Estimates, from a fitted model

Each compound, then its ML-estimated shear modulus [GPa]
intermetallic YbMn is 25.3
H2NiO2Se2Sr2 is 23.8
cerium lutetium copper phosphide (Ce2Lu3Cu9P7) is 56
MnI is 11.1
cerium titanium selenide (CeTi2Se) is 40.8
BaInP is 24.4
Fe2.73O4V0.1 (space group Fd-3m) is 65
Al2Te4O11 is 32.6
rubidium strontium gallium arsenide (Rb3Sr3GaAs4) is 14.2
terbium erbium carbide (Tb2ErC2) is 41.5
PrZrF7 is 27.6
CrPtCo is 105
EuNb7O19 is 62
CoEuO6Si2 is 57
intermetallic Hf2Cu2Sn is 60
praseodymium iron nickel oxide (PrFe5NiO10) is 67
CuFeO5SrYb is 63
Mn3O12Si3Tl2 (space group Ia-3d, No. 230) is 37.4
cadmium germanide (Cd2Ge) is 25.9
Lu2SnN is 63
Cl2Ge2O is 9.5
intermetallic Cr2Zr3 is 32.8
Mg2Tl is 12.7
gadolinium iron germanide (GdFe6Ge6) is 82
iron cobalt boride (Fe0.01Co0.99B1.97) is 140
FeAg3As3S7 is 16.2
magnesium tantalum nitride (MgTa3N2) is 127
P4Pd3 (space group C2/m, No. 12) is 45.4
CeO0.4Te1.6 (space group Fm-3m, No. 225) is 24.7
NP is 59
La6Ta4Al43 (space group P63/mcm) is 57
KHgPO4 is 21.2